ML estimates for possibly hypothetical materials (not calculations):

formula	space group	system	functional	remark	result
Ni(OH)<sub>2</sub> homobilayer	-	-	ML-r²SCAN+rVV10	this method failed a lab check	interlayer separation energy 0.643 J/m²
Ta<sub>2</sub>O<sub>7</sub>C	No. 10	C self-interstitial, in the growth that favours it most	ML-r²SCAN with HSE06 band edges	further charges may be stable	energy of defect formation with the Fermi level at the gap centre 0.16 eV